ML estimates for known or invented materials (not first-principles results)

[ML-r²SCAN] CuS2/InGaP2 (001) contact: interfacial energy σ = -0.2 J/m2
[ML-r²SCAN] LuSi/BAs (001) contact: interfacial energy σ = 0.4 J/m2
[ML-r²SCAN] Ta5Si3/In2AsP (001) contact: interfacial energy σ = 1.0 J/m2
[ML-r²SCAN] LaIr5/InAlAs2 (001) contact: interfacial energy σ = -0.5 J/m2
[ML-r²SCAN] Ta3B4 on Si(001), with segregated Sb: interfacial energy σ = 1.7 J/m2
[ML-r²SCAN] BaSi on H-terminated diamond(001): interfacial energy σ = 0.7 J/m2
[ML-r²SCAN] TiSb on InAlAs2(001): interfacial energy σ = 0.5 J/m2
[ML-r²SCAN] NiAl/InAs (100) contact: interfacial energy σ = 1.3 J/m2
[ML-r²SCAN] GdB6/Si (111) contact, with In segregated at the interface: interfacial energy σ = 1.2 J/m2
[ML-r²SCAN] LaSn3/diamond (111) contact: interfacial energy σ = 3.1 J/m2
[ML-r²SCAN] HfGe on AlAs(001): interfacial energy σ = 0.9 J/m2
[ML-r²SCAN] MnSb/CdS (000-1) contact: interfacial energy σ = 1.1 J/m2